According to ML-DFT-r2SCAN, YCu2 on CdSe(0001) has an interface energy of -1.38 J/m².
According to ML-DFT-r2SCAN, InAs (110) with a NbO overlayer has an interface energy of -0.23 J/m².
According to ML-DFT-r2SCAN, GaSb (110) with a TaCr2 overlayer has an interface energy of 1.07 J/m².
According to ML-DFT-r2SCAN, InGaP2 (001) with an Yb3Si5 overlayer has an interface energy of -0.06 J/m².
At the ML-DFT-r2SCAN level, H-terminated diamond (001) with a NiAs2 overlayer shows an interface energy of 1.15 J/m².
According to ML-DFT-r2SCAN, BAs (110) with a NbB2 overlayer has an interface energy of 1.80 J/m².
At the ML-DFT-r2SCAN level, Er3Si5 on Ga2AsP(001) shows an interface energy of -0.06 J/m².
According to ML-DFT-r2SCAN, InGaAs2 (001) with a Mo2B overlayer has an interface energy of 1.54 J/m².
At the ML-DFT-r2SCAN level, Si (111) with a Cu3Se2 overlayer, with segregated Sn shows an interface energy of 0.26 J/m².
At the ML-DFT-r2SCAN level, Y on ZnO(000-1) shows an interface energy of -7.10 J/m².
According to ML-DFT-r2SCAN, c-BN (110) with an AuGa2 overlayer has an interface energy of 3.56 J/m².
According to ML-DFT-r2SCAN, Hf2Cu on AlGaAs2(110) has an interface energy of 0.18 J/m².
According to ML-DFT-r2SCAN, AlGaN2 (000-1) with a ScAs overlayer has an interface energy of 1.16 J/m².
According to ML-DFT-r2SCAN, ZrNi2Ga on InGaAs2(110) has an interface energy of 0.39 J/m².
According to ML-DFT-r2SCAN, AlN (0001) with an Er5Si3 overlayer has an interface energy of 1.53 J/m².
At the ML-DFT-r2SCAN level, AlGaN2 (000-1) with a LaGa2 overlayer shows an interface energy of 1.22 J/m².